ML-r2SCAN meta-GGA predicts that Ti<sub>2</sub>GaGe<sub>3</sub> (Amm2, #38) has an imaginary part of the dielectric constant due to interband transitions at 5 eV of 16.6.
ML-r2SCAN meta-GGA gives Y<sub>4</sub>RuCu (C2/c, #15) an imaginary part of the dielectric constant due to interband transitions at 5 eV of 5.88.
ML-r2SCAN meta-GGA predicts that CaAg<sub>12</sub> (I4/mmm, #139) has an imaginary part of the dielectric constant due to interband transitions at 5 eV of 4.04.
ML-r2SCAN meta-GGA gives Sr<sub>4</sub>CaMg<sub>4</sub>Ni<sub>4</sub> (Pm, #6) an imaginary part of the dielectric constant due to interband transitions at 5 eV of 1.98.